Machine-learning estimates, not calculations

At the ML-DFT-HSE06 level, the I–Cu complex (I_O–Cu_i) in monoclinic HfO2 (remark: shallow levels aren't counted) shows an ε(2+/0) − E_v of 4.47 eV. At the ML-DFT-r2SCAN level, O-vacancy-assisted migration of O-site S in tetragonal ZrO2 (2+ charge state) shows a migration barrier of 1.47 eV.